Os dissolved in Pd at 800 K; ML-r2SCAN; intergranular segregation free energy: -0.18 eV
H2O2Ra (P2_1/c); ML-r2SCAN+rVV10; modulus of rigidity (G): 20.8 GPa
Ag2F11FeSi (Cmc2_1); ML-r2SCAN; high-frequency dielectric constant ε∞ (r2SCAN): 3.05
amorphous zirconia with a crystalline WAlN2 metal gate, interfacial oxygen 7 nm⁻²; ML-r2SCAN (remark: a learned potential made the glass; this method failed a lab check); effective metal work function: 4.52 eV
SSbSr (Cm), at 300 K; ML-r2SCAN+rVV10; monoisotopic lattice thermal conductivity: 2.00 W m-1 K-1
amorphous As–Te–S (12 at.% As, 45 at.% Te and 43 at.% S); ML-r2SCAN+rVV10 (remark: a learned potential made the glass); Young's modulus (Y): 16.7 GPa
1L gallium(II) sulfide/rhodium(100) interface; ML-r2SCAN+rVV10 with HSE06 band edges (remark: this method failed a lab check); Ec − EF at the interface: 1.05 eV
In0.9375Ga0.0625As/In0.4375Al0.375Ga0.1875As interface on a (110) InP substrate; ML-HSE06 + spin-orbit coupling (remark: this method failed a lab check); valence-band offset (In0.9375Ga0.0625As minus In0.4375Al0.375Ga0.1875As): 0.36 eV